Machine-learning estimates for materials that may not exist

ML-DFT-r2SCAN predicts that orthorhombic Al2ThN3 (Cmc21) has an E_coh of 6.11 eV/atom.

ML-r²SCAN+rVV10 predicts that AgSiTe2 (P4/nmm) has an E_coh of 3.18 eV/atom.

ML-DFT-r2SCAN gives triclinic Zn3Ga3Sc2 (P-1) an E_coh of 3.01 eV/atom.

ML-DFT-r2SCAN predicts that Ta5Cr (P4/mmm) has an E_coh of 7.17 eV/atom.

ML-r²SCAN+rVV10 gives tetragonal CaPdBi2 (P4/nmm) an E_coh of 3.55 eV/atom.

ML-DFT-r2SCAN predicts that monoclinic CdScO(AsO4) (C2/c) has an E_coh of 4.93 eV/atom.

ML-r²SCAN+rVV10 gives monoclinic Hf2S3 (C2/m) an E_coh of 6.33 eV/atom.

ML-r²SCAN+rVV10 predicts that rhombohedral Sn8Te7S (R3m) has an E_coh of 3.30 eV/atom.

ML-DFT-r2SCAN gives monoclinic CuTi4Te2Se6 (C2/m) an E_coh of 4.32 eV/atom.

ML-DFT-r2SCAN gives monoclinic Zr3NbZn16Co3Ni6 (Cm) an E_coh of 3.31 eV/atom.

ML-DFT-r2SCAN gives cubic Y12MgHgS16 (I-43m) an E_coh of 5.50 eV/atom.

ML-DFT-r2SCAN gives cubic NbZn2 (Fd-3m) an E_coh of 3.36 eV/atom.

ML-DFT-r2SCAN predicts that cubic Tm6MgS8 (Fm-3m) has an E_coh of 5.66 eV/atom.

ML-DFT-r2SCAN gives Mg2Ge3O8 (C2/m) an E_coh of 5.07 eV/atom.

ML-DFT-r2SCAN gives Fe4CoCSi2 (P-4m2) an E_coh of 5.16 eV/atom.

ML-r²SCAN+rVV10 predicts that monoclinic KMnF8 (C2/c) has an E_coh of 3.23 eV/atom.

ML-r²SCAN+rVV10 predicts that tetragonal CrNb4V2GeO20 (P-4) has an E_coh of 6.20 eV/atom.

ML-r²SCAN+rVV10 predicts that Rb4ScZr3Ge8 (R-3m) has an E_coh of 4.08 eV/atom.

ML-r²SCAN+rVV10 predicts that orthorhombic Zn2GeTe3 (Imm2) has an E_coh of 2.77 eV/atom.

ML-DFT-r2SCAN gives tetragonal Y5Er9HgS18 (P4/mmm) an E_coh of 5.69 eV/atom.

ML-DFT-r2SCAN predicts that rhombohedral NbMn4C2N (R-3m) has an E_coh of 5.18 eV/atom.

ML-r²SCAN+rVV10 gives monoclinic Sr8Bi3Zr3 (C2) an E_coh of 3.40 eV/atom.

ML-r²SCAN+rVV10 predicts that Se14H7TlO8 (P-1) has an E_coh of 3.19 eV/atom.

ML-r²SCAN+rVV10 predicts that rhombohedral Ba3Y3PaTe8 (R-3m) has an E_coh of 4.81 eV/atom.

ML-DFT-r2SCAN predicts that monoclinic Hf2Ag11P3Se17 (C2/m) has an E_coh of 3.31 eV/atom.

ML-r²SCAN+rVV10 gives orthorhombic TlTeF3 (Pnma) an E_coh of 3.37 eV/atom.

ML-DFT-r2SCAN gives orthorhombic La9Si12Ni7Ge4 (Ibam) an E_coh of 5.20 eV/atom.

ML-DFT-r2SCAN predicts that monoclinic Hf6Ru2ON3 (C2/m) has an E_coh of 7.32 eV/atom.

ML-DFT-r2SCAN gives orthorhombic Hf4AlN2 (Cmcm) an E_coh of 6.75 eV/atom.

ML-DFT-r2SCAN gives tetragonal IrMgIn2 (I4/mcm) an E_coh of 3.70 eV/atom.

ML-DFT-r2SCAN predicts that SiBCP (Pmm2) has an E_coh of 5.69 eV/atom.

ML-DFT-r2SCAN gives YIrPdIn2 (Cm) an E_coh of 4.70 eV/atom.